## GaAl₇N₈ in #8
ML-r2SCAN results
strongest infrared line's intensity: 3607 km/mol

## BaLa2CdO5 in Immm
ML-r2SCAN+U and HSE06 results
strongest infrared line's intensity: 1593 km/mol

## NaSr₃Li₃Be₉B₄O₂₀ in #1
ML-r2SCAN results
strongest infrared line's intensity: 3164 km/mol

## RbCuThTe3 in Pmmm
ML-r2SCAN+rVV10 and r2SCAN results
strongest infrared line's intensity: 244 km/mol

## Mn₂In₂O₇ in #8
ML-r2SCAN results
strongest infrared line's intensity: 1928 km/mol

## yttrium orthoniobate in #15
ML-r2SCAN results
strongest infrared line's intensity: 1519 km/mol

## Cs₂RbEr₃S₆ in #166
ML-r2SCAN results
strongest infrared line's intensity: 1881 km/mol

## CaMgTiSiO₆ in #1
ML-r2SCAN results
strongest infrared line's intensity: 1084 km/mol

## MgZnSe₂ in #26
ML-r2SCAN+rVV10 and r2SCAN results
strongest infrared line's intensity: 213 km/mol

## TlBiGe₂S₆ in #4
ML-r2SCAN results
strongest infrared line's intensity: 489 km/mol

## KMgTa2O6F in Immm
ML-r2SCAN results
strongest infrared line's intensity: 2327 km/mol

## Cu₂BaSiSe₄ in #31
ML-r2SCAN results
strongest infrared line's intensity: 303 km/mol

## Mg₆SnO₈ in #225
ML-r2SCAN results
strongest infrared line's intensity: 5025 km/mol

## Ag₂ZnSiS₄ in #7
ML-r2SCAN results
strongest infrared line's intensity: 486 km/mol

## CaMn(BO₃)₂ in #148
ML-r2SCAN+U and HSE06 results
strongest infrared line's intensity: 7478 km/mol

## Ba3In2MoO9 in Immm
ML-r2SCAN results
strongest infrared line's intensity: 2545 km/mol